Surrogate-model predictions for materials that may not exist (not simulated directly)

With ML-DFT-r2SCAN, we obtain for Al2TiO5 (Cmcm) a predicted bandgap energy of 3.43 eV.
With ML-r²SCAN+rVV10, we obtain for amorphous Si69Hf31 oxynitride with 28% N (remark: a learned potential made the glass) an elastic modulus (E) of 117 GPa.
With ML-DFT-r2SCAN, we obtain for a film of TaRh3 on zinc oxide (000-1) a γ_int of 1.18 J m⁻².
With ML-DFT-r2SCAN, we obtain for amorphous Ge20S25Sn7Se48 (remark: a learned potential made the glass) a low-frequency dielectric constant of 8.0.
Calculations on In3Ga2B3P8(1 0 0) surface (Pmmn) with ML-RPBE yield a HCOO adsorption energy (RPBE) of -1.08 eV.
With ML-DFT-r2SCAN, we obtain for Hf2TiC2(1 0 1) surface (C2/m) a work function φ of 3.56 eV.
Calculations on NaZr2Be2InF15 (P-31c) with ML-DFT-r2SCAN yield a me* of 21.8 m0.
With ML-r²SCAN+rVV10, we obtain for the neutral point defect V_Ca in Ca2ScH4 (Pnma) (μ_Ca at the Ca-rich limit) a ΔEf of 2.11 eV.
With ML-r²SCAN+U, we obtain for MnGeIrO6 (P312) (remark: without LO-TO splitting) a maximum zone-center phonon frequency (no LO-TO splitting) of 688 cm-1.
Calculations on the interface of CdTe0.625S0.375 with magnesium selenide, pseudomorphic on CdSe0.625Te0.375(001) with ML-HSE06+SOC (remark: this method failed a lab check) yield a ΔEv (CdS0.375Te0.625 relative to MgSe) of 1.13 eV.
Calculations on P4/nmm NdOCl(001) on Immm CsS(101) with ML-r²SCAN+rVV10 with HSE06 band edges (remark: 4f levels left out) yield a ΔEv (NdOCl relative to CsS) of -3.88 eV.
Calculations on tetraindium triselenide (100)/AlInP2(100) [zincblende (110)] with ML-r²SCAN+rVV10 with HSE06 band edges yield a ΔEv (In4Se3 relative to AlInP2) of 0.61 eV.